Values estimated by a neural network:

formula	space group	method	result
amorphous Y62Ti20Si18 oxide	-	an ML model of a learned potential	ρ 4.56 g/cm^3
Hf2N5Ti3	R-3m	ML-r²SCAN	predicted band gap Eg 0.00 eV
CaNTeY	R3m	ML-HSE	ε∞ 7.18
Al3Mn8Ta2Zn3	P4/nmm	ML-r²SCAN	predicted band gap Eg 0.00 eV